Estimates, from a fitted model

# ML-estimated linear thermal expansion coefficient [10⁻⁶/K]; ML-estimated coefficient of thermal conductivity [W/(m K)]; ML-estimated Debye temperature θ_D [kelvin]
C2Br3F11 | 37, 1.1, 152
La2N | 10, 11, 251
Sm2CoO4 | 11, 2.8, 387
InSb4S7 | 17, 1.0, 214
Rb7W3Cl19 | 32, 1.0, 151
V5O6 | 11, 7.9, 597
CoNb2S6 | 13, 6.9, 292
SnZrO4 (Pbcn) | 4.4, 10, 542